None of the values below was calculated or measured; each is a machine-learned estimate of what the named method would yield. Some random noise has been added.

Density functional theory with ML-HSE06 puts the pair dissociation energy (energy needed to split the neutral pair into isolated neutral defects) for the nearest-neighbour configuration of substitutional Ta on the Si site and a single S atom replacing Si in SiGe (F-43m) at 1.3 eV.
Our ML-r2SCAN estimate of the segregation energy per atom (most stable interface position minus a position inside the semiconductor) for an interstitial H atom where Y2Au meets SiGe(110) (remark: an idealized interface) is -2.5 eV.
We report the ML-HSE06 stepwise interstitial binding energy for the complex formed when one Na atom in an interstitial position joins a vacancy decorated with four Te on adjacent substitutional sites in Si (Fd-3m) (remark: all defects neutral) as about 0.6 eV.
[ML-r2SCAN] The work of adhesion (energy per area to part the interface into relaxed surfaces, leaving the impurity where the energy is lower) for a layer of Au(001) on a substrate of WO3(001) (monoclinic tungsten trioxide structure) with 1.4e15 O atoms per square centimetre sandwiched between them (remark: not checked against measurements) is about 0.2 J/m².
ML-r2SCAN+rVV10 relaxed work of adhesion for the CuAu(101)/Co2Si-type Ni2Si(210) boundary decorated with 12.9 N atoms per square nanometre (remark: this method has passed no lab check, and failed one on pairs that react): 0.33 J/m².
For a system consisting of Sb substituting for Si placed at the ReSi-on-Si(111) interface (remark: an idealized interface), the ML-r2SCAN dopant segregation energy (best interface site relative to the semiconductor interior, negative if the interface is preferred) is -0.6 eV.
The ML-HSE06 functional places the pair binding energy for the 1NN complex of F substituting for C with the W interstitial in 4H-SiC (remark: all defects neutral) at 3.78 eV.
